Rough figures, taken from calculations and perturbed at random.

The conduction band offset of GaAs0.125Sb0.875 with respect to In0.375Ga0.625As0.375Sb0.625 for an In0.375Ga0.625As0.375Sb0.625/GaAs1−xSbx (x = 0.875) heterostructure, pseudomorphic on GaSb(001), according to approximate HSE06 with spin–orbit coupling, is about 0.2 eV.
According to approximate HSE06 with spin–orbit coupling, the conduction band offset of Hg0.5Zn0.5S with respect to ZnS0.5625Te0.4375 for a ZnS1−xTex (x = 0.4375)/HgxZn1−xS (x = 0.5) heterostructure, pseudomorphic on GaAs(001) equals -1.43 eV.
The approximate HSE06 with spin–orbit coupling value of the conduction band offset of Hg0.5625Mg0.4375S with respect to MgS0.875Te0.125 for a MgS1−xTex (x = 0.125)/HgxMg1−xS (x = 0.5625) heterostructure, pseudomorphic on GaAs(001) is -1.81 eV.
The approximate dielectric-dependent hybrid with spin–orbit coupling result for the conduction band offset of β-Al0.25In0.5Ga1.25O3 with respect to β-In0.5Ga1.5O3 of a β-(InxGa1−x)2O3 (x = 0.25)/β-Al0.25In0.5Ga1.25O3 heterostructure, pseudomorphic on β-In0.5Ga1.5O3(−201) is about 0.4 eV.
For an Al0.25Ga0.75As0.1875P0.8125/AlAs1−xPx (x = 0.875) heterostructure, pseudomorphic on AlAs0.125P0.875(110), approximate HSE06 with spin–orbit coupling gives the conduction band offset of AlAs0.125P0.875 with respect to Al0.25Ga0.75As0.1875P0.8125 as -0.8 eV.
For the conduction band offset of InAs0.875Sb0.125 with respect to Al0.75Ga0.25As0.3125Sb0.6875 of an Al0.75Ga0.25As0.3125Sb0.6875/InAs1−xSbx (x = 0.125) heterostructure, pseudomorphic on InP0.6875Sb0.3125(001), approximate HSE06 with spin–orbit coupling yields about -1.4 eV.
The predicted conduction band offset of MgSe with respect to Zn0.6875Mg0.3125Se0.625Te0.375 for Zn0.6875Mg0.3125Se0.625Te0.375/MgSe on InP(110), using approximate HSE06 with spin–orbit coupling, is about 0.2 eV.
The entry for Si0.8125Ge0.1875/Si0.5Ge0.5 on Si0.5Ge0.5(001) records the approximate HSE06 with spin–orbit coupling conduction band offset of Si0.5Ge0.5 with respect to Si0.8125Ge0.1875 as about 0.32 eV.
The approximate HSE06 with spin–orbit coupling value of the conduction band offset of Si0.53125Ge0.46875 with respect to Si0.84375Ge0.15625 for a Si1−xGex (x = 0.15625)/Si1−xGex (x = 0.46875) heterostructure, pseudomorphic on Si(001) is about -0.1 eV.
Q: What is the approximate dielectric-dependent hybrid with spin–orbit coupling conduction band offset of KTa0.25Nb0.75O3 with respect to KTaO3 for KTaO3/KTa0.25Nb0.75O3 on GdScO3(001) (remark: this method failed a lab check: barrier for electrons)? A: -0.5 eV.
Next is a HgxCd1−xTe (x = 0.375)/MgTe heterostructure, pseudomorphic on Zn0.0625Cd0.9375Te(001), where approximate HSE06 with spin–orbit coupling puts the conduction band offset of MgTe with respect to Hg0.375Cd0.625Te at 1.27 eV.
Density functional theory with approximate dielectric-dependent hybrid with spin–orbit coupling puts the conduction band offset of KNbO3 with respect to Ba0.5Ca0.5Zr0.75Hf0.25O3 for a Ba0.5Ca0.5Zr0.75Hf0.25O3/KNbO3 heterostructure, pseudomorphic on KTaO3(001) (remark: this method failed a lab check: barrier for electrons) at about -2.3 eV.
The predicted conduction band offset of ZnSe0.125Te0.875 with respect to MgSe0.75Te0.25 for a MgSe1−xTex (x = 0.25)/ZnSe1−xTex (x = 0.875) heterostructure, pseudomorphic on InP(110), using approximate HSE06 with spin–orbit coupling, is 0.19 eV.
Result for a ZnxCd1−xS (x = 0.8125)/ZnS1−xSex (x = 0.5) heterostructure, pseudomorphic on Zn0.6875Mg0.3125S(001), approximate HSE06 with spin–orbit coupling level, conduction band offset of ZnS0.5Se0.5 with respect to Zn0.8125Cd0.1875S: about 0.28 eV.
The approximate dielectric-dependent hybrid with spin–orbit coupling result for the conduction band offset of β-Al0.25Ga1.75O3 with respect to β-AlGaO3 of a β-AlGaO3/β-(AlxGa1−x)2O3 (x = 0.125) heterostructure, pseudomorphic on β-Ga2O3(−201) is -0.67 eV.
For the conduction band offset of AlAs0.125P0.875 with respect to GaAs for GaAs/AlAs0.125P0.875 on GaAs(001), the approximate HSE06 with spin–orbit coupling value is -0.40 eV.
Approximate dielectric-dependent hybrid with spin–orbit coupling predicts the conduction band offset of SrZrO3 with respect to KNbO3 for a KNbO3/SrZrO3 heterostructure, pseudomorphic on KNbO3(001) (remark: this method failed a lab check: barrier for electrons) to be about 2.57 eV.
Checked the approximate dielectric-dependent hybrid with spin–orbit coupling conduction band offset of Ba0.5Pb0.5TiO3 with respect to Ba0.5Sr0.5ZrO3 for a BaxSr1−xZrO3 (x = 0.5)/BaxPb1−xTiO3 (x = 0.5) heterostructure, pseudomorphic on Ba0.5Ca0.5HfO3(001) (remark: this method failed a lab check: barrier for electrons) and got about -2.06 eV.
